Zr2Cu3Pt4 (Cmce) by ML-DFT-r2SCAN → unscreened plasma energy of free electrons 3.13 eV
Ba3ScS (Cm) by ML-r²SCAN+rVV10 → unscreened plasma energy of free electrons 1.16 eV
Y3Nb2Te6O (C2/m) by ML-r²SCAN+rVV10 → unscreened plasma energy of free electrons 1.56 eV
LaMg2Sb2 (P-1) by ML-DFT-r2SCAN → unscreened plasma energy of free electrons 2.56 eV
V3Ni10Ge2P8 (Pbcm) by ML-DFT-r2SCAN → unscreened plasma energy of free electrons 1.97 eV
Ba3Sr2Cu3Au12 (Immm) by ML-DFT-r2SCAN → unscreened plasma energy of free electrons 3.64 eV
Te2Ag3Zn4In (P-4m2) by ML-DFT-r2SCAN → unscreened plasma energy of free electrons 4.12 eV
U6IrTe2 (P-62m) by ML-DFT-r2SCAN → unscreened plasma energy of free electrons 1.71 eV
Ti2Ni9Pt (P4/mmm) by ML-DFT-r2SCAN → unscreened plasma energy of free electrons 3.15 eV
Sc6RhGe5 (Cmmm) by ML-DFT-r2SCAN → unscreened plasma energy of free electrons 2.95 eV
La2Si4As3Y (P-4m2) by ML-DFT-r2SCAN → unscreened plasma energy of free electrons 4.51 eV
Ni26Zn8N9 (Amm2) by ML-DFT-r2SCAN → unscreened plasma energy of free electrons 2.10 eV
Ti2Mn3S (P6_3/mmc) by ML-DFT-r2SCAN → unscreened plasma energy of free electrons 2.35 eV
Sr6Mg6In6Cu4Ge3 (P-62m) by ML-DFT-r2SCAN → unscreened plasma energy of free electrons 3.10 eV
LaNi2Si2 (Fddd) by ML-DFT-r2SCAN → unscreened plasma energy of free electrons 3.79 eV
Y7Si17Pd8Pt7 (Cc) by ML-DFT-r2SCAN → unscreened plasma energy of free electrons 2.55 eV
MgMn4Ga8 (I4/mmm) by ML-DFT-r2SCAN → unscreened plasma energy of free electrons 3.74 eV
SrZnGa2Fe9Pt3 (Cmce) by ML-DFT-r2SCAN → unscreened plasma energy of free electrons 3.38 eV
Sc2InAl2 (Cmmm) by ML-DFT-r2SCAN → unscreened plasma energy of free electrons 3.77 eV
Sc4SbS3 (I4/mmm) by ML-r²SCAN+rVV10 → unscreened plasma energy of free electrons 4.59 eV
ScRhAg4 (P4/mmm) by ML-DFT-r2SCAN → unscreened plasma energy of free electrons 4.46 eV
Yb2ScCu (Cm) by ML-DFT-r2SCAN → unscreened plasma energy of free electrons 2.02 eV
Sr2Pd4GeSi3 (P-4m2) by ML-DFT-r2SCAN → unscreened plasma energy of free electrons 5.01 eV
Sr2RhGa3 (P6_3/mmc) by ML-DFT-r2SCAN → unscreened plasma energy of free electrons 3.72 eV